BaZrAl6Si3O18 [P-1, triclinic], neutral O vacancy defect (VO), O-rich by ML-DFT (r2SCAN) -> ΔE_f 6.1 eV
Dy3NbO [Cmcm, orthorhombic] by ML-DFT (r2SCAN) (remark: 4f levels left out) -> predicted VBM–CBM gap 0.0 eV
tungsten disulfide (0001) (P6_3/mmc)/cesium peroxide (011) (Immm) by ML-r²SCAN+rVV10 with HSE06 band edges -> band offset VBM(film) − VBM(substrate) -0.4 eV
Sr3La3BiW [R3] by ML-DFT (r2SCAN) -> B_0 27 GPa
InCuHfS3 [Cmcm, orthorhombic] by ML-hybrid DFT (HSE06) -> optical dielectric constant 9
thulium(0001) (P6_3/mmc) on top of sodium yttrium sulfide (0001) (R-3m), fit 2 by ML-r²SCAN+rVV10 with HSE06 band edges (remark: this method failed a lab check; 4f levels left out) -> n-type SBH 0.3 eV
LaPdIn [P-62m] by ML-DFT (r2SCAN) -> orientation-averaged linear expansion coefficient α(300 K) 14 ppm/K
Ba2NiO3 [C2/c, monoclinic], (10-1)-oriented surface, from the bulk band edges by ML-DFT (r2SCAN) -> ionization potential 2.8 eV